Estimates, from a fitted model

Re: ML-estimated electron affinity of H8Ce2SeS2Br2N4
It's 3.95 electron-volts.
Re: ML-estimated thermal conductivity λ of OsO1.8Se0.2 (Pa-3)
It's 0.079 W/(cm K).
Re: ML-estimated band gap of CeC3N5
It's 4.28 eV.
Re: ML-estimated band gap of Ta3N8
It's 2.35 eV.
Re: ML-estimated band gap of SmBTa2O8
It's 4.08 eV.
Re: ML-estimated band gap of Cd4Al5RbS12
It's 3.61 eV.
Re: ML-estimated refractive index of AgAsF6
It's 1.42.
Re: ML-estimated mean atomic volume of AuS2RuH6C2O2 (P-1)
It's 12.79 Å³.
Re: ML-estimated band gap of CdSr2SeO6
It's 4.15 eV.
Re: ML-estimated bulk modulus B of Hg0.8Be0.2O
It's 90 GPa.
Re: ML-estimated highest phonon frequency of K7SmSn3F22
It's 590 cm⁻¹.
Re: ML-estimated bulk modulus B of AgCdI3
It's 12 GPa.